Output of a DFT surrogate (not first-principles results).

At the ML-r2SCAN level, tetragonal Ag2TiF6(101) surface (space group P4_2/mnm) shows an E_surf of 0.27 J/m^2.

According to ML-r2SCAN, a neutral In-site vacancy in hexagonal InSc5C4 (space group P6_3/mmc) (In-rich chemical potentials) has a formation energy of 1.46 eV.

At the ML-r2SCAN+rVV10 level, KHF (space group Ia-3d) shows a mh* of 4.4 m_e.

At the ML-r2SCAN with HSE06 band edges level, an Al atom occupying a Sn lattice site in trigonal BaCu2SnS4 (space group P3_121) (in the growth regime where the defect forms most readily) (remark: further charges may be stable) shows a midgap formation energy of 0.08 eV.

According to ML-r2SCAN+rVV10 with HSE06 band edges, Pnma NiGe(101) on Fm-3m K2Te(110) (remark: this method failed a lab check) has an electron Schottky barrier of 0.86 eV.

At the ML-r2SCAN level, monoclinic Sr2In(OH)7 (space group C2/c) shows a mh* of 7.1 m_e.

At the ML-r2SCAN level, the (010) surface of KDyTi2O6 (space group Pmn21) (remark: 4f levels left out) shows an ionisation energy of 6.21 eV.

At the ML-r2SCAN level, non-crystalline Al0.63Si0.27Sr0.1O1.42N0.11 (remark: a learned potential made the glass) shows an energy of formation of -2.95 eV/atom.

At the ML-r2SCAN with HSE06 band edges level, the niobium monosulfide–4H-SiC(000-1) interface (remark: this method failed a lab check) shows an electron Schottky barrier of 1.48 eV.

According to ML-RPBE, orthorhombic Fe2PtYb(101) surface (space group Pnma) has a H adsorption energy (RPBE) of -0.55 eV.

According to ML-r2SCAN+rVV10, triclinic C15H14F2N2Si (space group P-1) has a me* of 5.5 m_e.

According to ML-r2SCAN+rVV10, Li9O2P14 (space group P1) has a me* of 2.46 m_e.

At the ML-r2SCAN level, hexagonal B6O3N4(10-10) surface (space group P-62m) shows an ionisation energy of 6.38 eV.

According to ML-r2SCAN+rVV10, Rb3RhF6 (space group Fm-3m) has a ΔEf of -2.62 eV/atom.

According to ML-r2SCAN, non-crystalline Zr53Ta21Ni13Te13 (at.%) (remark: a learned potential made the glass; the modulus is about 15% above a fully relaxed glass's) has a Young's modulus of 83 GPa.

According to ML-r2SCAN+rVV10, amorphous Si65Fe28Al7 oxynitride with 37% N (remark: a learned potential made the glass) has a mass per unit volume of 3.24 g/cm³.

According to ML-r2SCAN+rVV10 with HSE06 band edges, Im-3m K(100) on I4/mmm La2O2Te(102) (remark: this method failed a lab check) has an electron Schottky barrier of 0.62 eV.

At the ML-r2SCAN level, a neutral N-site vacancy in orthorhombic ScTaN2 (space group Pnma) (N-rich chemical potentials) shows a formation energy of 3.51 eV.

At the ML-r2SCAN level, orthorhombic BaH2SeO2Cl4 (space group Pmn2_1) shows a mh* of 3.2 m_e.

At the ML-r2SCAN+rVV10 with HSE06 band edges level, lead(111)/1L-BiOCl (remark: this method failed a lab check) shows an electron Schottky barrier of -0.34 eV.

According to ML-r2SCAN+rVV10, non-crystalline W24Ge15Se61 (at.%) (remark: a learned potential made the glass) has a Young's modulus of 34.6 GPa.

At the ML-r2SCAN+rVV10 level, orthorhombic NaCl (space group Cmcm) shows a rigidity modulus of 15.0 GPa.

According to ML-r2SCAN+rVV10, monoclinic NaAuSe2 (space group P2_1/c) has a κL (avg., isotopically pure, 300 K, r2SCAN-BTE) of 1.42 W/m·K.

At the ML-HSE06 + SOC level, the junction between Ge0.875Si0.125 and Mg0.875Zn0.125Se, (110) orientation, at the in-plane lattice constant of GaAs (remark: this method failed a lab check) shows a VBO (Si0.125Ge0.875 − Zn0.125Mg0.875Se) of 2.15 eV.